Estimated by a model fitted to DFT

Crystal & Space group & System & Method & Remark & Charge-state transition level (−1/+1) referenced to the VBM [eV] \\
\hline
monoclinic HfO₂ & P2₁/c & Beᵢ–La_Hf pair & ML-HSE06 & shallow levels aren't counted & 4.53 \\